# Properties predicted by machine learning for materials that may not exist

Mg2Er on AlGaN2(0001) by ML-r2SCAN with HSE06 band edges (remark: this method failed a lab check; 4f levels left out) => n-type barrier height 1.08 eV
trigonal Si3N4 (10-10)/tetragonal Ti4O5 (001) by ML-r2SCAN+rVV10 (remark: this method failed a lab check) => work of separation 2.67 J m⁻²
two-layer LaSnTe by ML-r2SCAN+rVV10 (remark: this method failed a lab check) => work of separation 0.346 J m⁻²
amorphous Zr77Bi23 oxide by ML-r2SCAN+rVV10 (remark: a learned potential made the glass) => density 6.31 g cm⁻³
melt-quenched amorphous Ca–N–H (79 at.% Ca, 11 at.% N and 10 at.% H, mass density 1.824 g cm⁻³) by ML-r2SCAN+rVV10 (remark: a learned potential made the glass) => modulus of elasticity in tension 23.1 GPa
Mo3Al on amorphous HfO2 by ML-DFT (r2SCAN) (remark: a learned potential made the glass) => rigid work of separation 2.34 J m⁻²
Tl (0001)/ML GaTe junction by ML-r2SCAN+rVV10 with HSE06 band edges (remark: this method failed a lab check) => n-type barrier height 0.34 eV
melt-quenched amorphous LaYSiTiOx (La:Y:Si:Ti = 50:32:12:6) by ML-hybrid DFT (HSE06) (remark: a learned potential made the glass) => estimated band gap including tail states 4.93 eV
Cs9Y4NiBi3Sb4 [Pccm] by ML-r2SCAN+rVV10 => formation energy -0.76 eV/atom
InCl3 [C2/m] by ML-r2SCAN+rVV10 (remark: without LO-TO splitting) => top zone-centre optical mode 293 cm-1
PbAl2Ge2O8 [C2/c] by ML-DFT (r2SCAN) => mh 8.9 m_0
TiC (100)/ML α-In2Se3 (tetrahedral In down) junction by ML-r2SCAN+rVV10 with HSE06 band edges (remark: this method failed a lab check) => n-type barrier height 0.55 eV